## Fm-3m Co2MnSi(110) on R-3c GaF3(10-14), fit 4
ML-r2SCAN+rVV10 with HSE06 band edges results
remark: this method failed a lab check
n-type Schottky barrier height: 2.1 eV

## Fr2RbSn6O12 (#62)
ML-r2SCAN results
rigidity modulus: 21 GPa

## amorphous Si72Fe16Te12 oxynitride with 50% N
ML-r2SCAN+rVV10 results
remark: a learned potential made the glass
formation energy: -1.7 eV atom⁻¹

## monolayer PtSe2 on Cr(100)
ML-r2SCAN+rVV10 with HSE06 band edges results
remark: this method failed a lab check
n-type Schottky barrier height: 1.6 eV

## Rh (111)/SrHfO3 (001) stack
ML-r2SCAN+rVV10 with HSE06 band edges results
n-type Schottky barrier height: 2.5 eV

## Pd4Al (R-3m)
ML-r2SCAN results
enthalpy of formation: -0.5 eV atom⁻¹

## Pt (111)/LaGaO3 (010) stack
ML-r2SCAN+rVV10 results
remark: this method failed a lab check
work of interfacial separation per unit area: 1.9 J/m2

## BaGe6/Ge (111)
ML-r2SCAN with HSE06 band edges results
remark: this method failed a lab check
n-type Schottky barrier height: 0.7 eV

## Sm3NiAl3Si2 (#189), (11-21) surface
ML-RPBE results
ΔE_ads(OH) at the RPBE level: -1.7 eV

## La3Tl2Si2Ni3P (P63/mmc)
ML-HSE06 results
predicted E_gap: 0.0 eV

## crystalline TiZrC2 on a-ZrO2, with 4.5 interfacial O atoms per nm²
ML-r2SCAN results
remark: a learned potential made the glass; this method failed a lab check
effective metal work function: 3.5 eV

## MgW2MoN6 (#63)
ML-r2SCAN+rVV10 results
enthalpy of formation: -0.6 eV atom⁻¹